# Machine-learning estimates for known or invented materials (not calculations)

ML-r²SCAN gives MnBi3O7 (#6) a m_dh* of 5 m₀.
ML-r2SCAN+rVV10 gives GaHgSeI (#156) a m_dh* of 1.1 m₀.
ML-r2SCAN+U predicts that V3Sn2KO9 (#194) has a m_dh* of 12 m₀.
ML-r²SCAN predicts that MgZn2(AsO4)2 (P21/c) has a m_dh* of 8 m₀.
ML-r2SCAN+rVV10 gives K12Sn10O4S (#4) a m_dh* of 2.7 m₀.
ML-r²SCAN predicts that GaAmO3 (Pnma) has a m_dh* of 7 m₀.
ML-r2SCAN+rVV10 predicts that MgN2H6Cl2 (#12) has a m_dh* of 3.6 m₀.
ML-r2SCAN+U gives Na2Ni5O10 (C2/m) a m_dh* of 7 m₀.